Estimated by a model fitted to DFT

{"formula": "4H-SiC", "sg": "P63mc", "case": "F on Si's site next to interstitial N", "xc": "surrogate HSE", "remark": "shallow levels aren't counted", "Ec − ε(+1/0) [eV]": 1.66}
{"formula": "theta-Al2O3", "case": "Ti–B defect pair (TiAl–BAl)", "xc": "ML-predicted HSE", "remark": "shallow levels aren't counted", "Ec − ε(+2/+1) [eV]": 6.48}
{"formula": "MgO", "case": "Co–P defect pair (Co_i–P_O)", "xc": "surrogate HSE", "remark": "shallow levels aren't counted", "Ec − ε(+3/+2) [eV]": 5.28}
{"formula": "BN", "sg": "F-43m", "case": "vacancy–Na defect pair (VN–NaB)", "xc": "estimated HSE", "remark": "shallow levels aren't counted", "Ec − ε(+1/0) [eV]": 4.27}
{"formula": "monoclinic HfO2", "case": "Si–P defect pair (SiHf–PHf)", "xc": "estimated HSE", "remark": "shallow levels aren't counted", "Ec − ε(+1/−1) [eV]": 1.59}
{"formula": "Ge", "case": "S–P defect pair (SGe–PGe)", "xc": "ML-HSE", "remark": "shallow levels aren't counted", "Ec − ε(+1/−1) [eV]": 0.01}
{"formula": "zinc-blende Si0.5Ge0.5", "case": "K–Co defect pair (K_i–Co_i), ordered alloy structure", "xc": "surrogate HSE", "remark": "shallow levels aren't counted", "Ec − ε(+2/+1) [eV]": 0.36}
{"formula": "A-type La2O3", "case": "Be–Zn defect pair (Be_i–Zn_La)", "xc": "ML-estimated HSE", "remark": "shallow levels aren't counted", "Ec − ε(−1/−3) [eV]": 0.44}